Estimates, from a fitted model

For each compound: ML-estimated melting point [K]; ML-estimated bulk modulus [GPa]
Cs3GdCl6: 1044 16.3
Au0.95V0.05Cl3: 409 13.0
K2TiI6: 736 12.1
La5As3: 2060 65
RbSn2Cl5: 574 17.2
NaZnN: 1212 80
K3LaYb3Cl15: 947 22.8
Ta2Mn2Nb5: 2048 200
KCaBr3: 916 18.5
RbGaS: 948 25.4
Pnma CaMnV: 1156 55
S2O: 330 8.2
PbBrI: 646 19.1
EuSr3SiN4: 1781 83
Tb26Ru8S9: 1533 80
LaO2: 2513 146
Li6Be3ZnNi3Te10: 1058 35.6
SnAl2: 719 61
BaZn3F8: 1167 71
K3La2As3O12: 1549 69
KGaTe2: 1040 19.9
EuLuTe3: 1551 41.3
Eu0.98Sc0.02O0.96: 2377 110
Cmmm Pt5Ge: 1435 245
Na3Mn2Re3Sn2O18: 1116 84
Mg3Cl4Br2: 937 23.9
Pr2V17: 1645 120
Ho26Ru8Al9: 1284 75
Ga6Ti: 806 82
LaB2: 2166 127
Cs2KNdCl6: 1123 17.6
CuBi(TeSe3)2: 670 31.7